Estimates, from a fitted model

# ML-estimated elastic constant C11 [GPa]; ML-estimated heat of formation [eV per atom]; ML-estimated bulk modulus [GPa]
Pt$_{0.83}$Rh$_{0.17}$: 342, 0.02, 268
Rb$_{0.6}$Cs$_{0.4}$PrO$_{2}$: 153, -2.84, 73
Al1 Au1: 168, -0.41, 124
Ca0.081Mg0.069Mn0.4387Al1.9Fe2.4863Si3O12: 307, -2.78, 180
ScTi2Sn3: 159, -0.54, 93
Fe$_{2.925}$Ca$_{0.081}$Mg$_{0.0635}$Mn$_{0.0055}$Al$_{1.9}$Si$_{3}$O$_{12}$ (space group Ia$\bar{3}$d): 303, -2.75, 178
Al1 S1 Te1: 57, -0.83, 33.1
Dy2 O7 Zr2: 313, -3.83, 169
O8 Te2 Ti1 (space group P2$_{1}$3): 180, -1.65, 83
Ce$_{0.86}$La$_{0.14}$O$_{1.935}$: 359, -3.80, 192
Co$_{0.73}$Pt$_{1.27}$: 374, -0.11, 240
Ga1 O1: 140, -1.99, 95
C2 Si1 Ta5: 451, -0.64, 270
Ca1 I3 Li1: 30.9, -1.69, 17.0
Mg1 Mo6 O13: 307, -2.11, 190
Fe1 Zr1: 248, -0.19, 137
V0.96Mn0.04: 241, -0.05, 169
Fe0.62Mn0.38: 173, -0.03, 124
Ca$_{2.99}$Mg$_{0.01}$Fe$_{1.88}$Co$_{0.12}$Ge$_{3}$O$_{12}$: 231, -2.42, 143
Re3 Sb7: 211, 0.02, 126
Al1 Cr1 Fe1: 276, -0.17, 162
Al1 K1 Se2: 41.9, -1.35, 21.9
Ge$_{0.8}$Sn$_{0.2}$: 115, 0.02, 70
Br6 In1 Rb3: 24.1, -1.67, 13.0
CoI3: 26.3, -0.26, 14.0
PbMg$_{0.09}$Nb$_{0.91}$O$_{3}$ (space group Pm$\bar{3}$m): 203, -2.28, 112
Zn$_{3}$N$_{0.1}$Br$_{0.9}$S$_{0.396}$: 69, -0.45, 42.3
CrNi$_{0.1}$Si$_{1.9}$: 339, -0.29, 163
Y$_{10}$Ir$_{0.37}$Cd$_{3.63}$: 80, -0.27, 51
Br8 Cs5 Nd1: 27.2, -2.16, 13.3
Hf1 Se1: 206, -1.28, 141
CrCuPd (space group Fm-3m): 194, -0.09, 143